Machine-learning estimates, not calculations

K2PdCl4 (001) (P4/mmm) on In2O3 (100) (Ia-3); ML-predicted r2SCAN+rVV10; work of interfacial separation: 0.93 J/m2
Co (110) (Fm-3m) on RbBr (110) (Fm-3m); ML-predicted r2SCAN+rVV10 (remark: this method failed a lab check: work of separation); work of interfacial separation: 0.43 J/m2
W (110) (Im-3m) on SrCaGe (100) (Pnma); ML-predicted r2SCAN+rVV10 (remark: this method failed a lab check: work of separation); work of interfacial separation: 1.16 J/m2
MoP (10-10) (P-6m2) on LuIr2 (100) (Fd-3m); ML-predicted r2SCAN+rVV10; work of interfacial separation: 3.81 J/m2
YMg (100) (Pm-3m) on Pd4Se (110) (P-42_1c); ML-predicted r2SCAN+rVV10; work of interfacial separation: 4.71 J/m2
Nb3B4 (001) (Immm) on SrCaGe (100) (Pnma); ML-predicted r2SCAN+rVV10 (remark: this method failed a lab check: work of separation); work of interfacial separation: 1.28 J/m2
Ce (001) in contact with MoN (0001) (δ-MoN structure); ML-predicted r2SCAN+rVV10 (remark: this method has passed no lab check, and failed one on pairs that react); work of separation (WoS): 4.18 J/m2
Au (100) (Fm-3m) on RbSmS2 (0001) (R-3m); ML-predicted r2SCAN+rVV10 (remark: this method failed a lab check: work of separation); work of interfacial separation: 0.39 J/m2
La(111) on KTaO3(110) (cubic perovskite structure); ML-predicted r2SCAN+rVV10 (remark: this method failed a lab check: a work of adhesion's change between two substrates); work of separation (WoS): 1.82 J/m2
P63/mmc Sr(10-10) on Fm-3m Al(100); ML-predicted r2SCAN+rVV10; work of interfacial separation: 1.47 J/m2
ZnSiO3 (100) (C2/c) on RuAs2 (010) (Pnnm); ML-predicted r2SCAN+rVV10; work of interfacial separation: 0.83 J/m2
Ba3SnO (110) (Pm-3m) on Ti8C5 (0001) (R-3m); ML-predicted r2SCAN+rVV10; work of interfacial separation: 1.12 J/m2
R-3 BaSnF6(01-12) on I4/mmm Li2CN2(101); ML-predicted r2SCAN+rVV10; work of interfacial separation: 0.54 J/m2
Ni3Ge (110) (Pm-3m) on LiPd (10-11) (P-6m2); ML-predicted r2SCAN+rVV10; work of interfacial separation: 3.24 J/m2
CoGa (111) (Pm-3m) on NiAs (10-10) (P6_3/mmc); ML-predicted r2SCAN+rVV10; work of interfacial separation: 2.91 J/m2
Ti6O (10-10) (P-31c) on Sr2Si (100) (Pnma); ML-predicted r2SCAN+rVV10 (remark: this method failed a lab check: work of separation); work of interfacial separation: 1.84 J/m2
La (001) in contact with ScB2 (10−11) (aluminium diboride structure); ML-predicted r2SCAN+rVV10 (remark: this method has passed no lab check, and failed one on pairs that react); work of separation (WoS): 2.18 J/m2
YPt2 (100) (Fd-3m) on PbTiO3 (100) (Pm-3m); ML-predicted r2SCAN+rVV10 (remark: this method failed a lab check: work of separation); work of interfacial separation: 3.02 J/m2
Ar (111) (Fm-3m) on Cu2MgSiS4 (010) (Pmn2_1); ML-predicted r2SCAN+rVV10; work of interfacial separation: 0.16 J/m2
TiB2 (0001) (P6/mmm) on Y2BiO2 (103) (I4/mmm); ML-predicted r2SCAN+rVV10; work of interfacial separation: 2.8 J/m2
Cr3C2 (001) (Pnma) on Pa (110) (I4/mmm); ML-predicted r2SCAN+rVV10; work of interfacial separation: 4.49 J/m2
Ni (100) (Fm-3m) on Co (10-11) (P6_3/mmc); ML-predicted r2SCAN+rVV10; work of interfacial separation: 4.61 J/m2
CoSn (0001) (P6/mmm) on Ta (110) (Im-3m); ML-predicted r2SCAN+rVV10; work of interfacial separation: 5.07 J/m2
Cmcm BaPdS2(110) on Pnma SrIn2O4(100); ML-predicted r2SCAN+rVV10; work of interfacial separation: 1.12 J/m2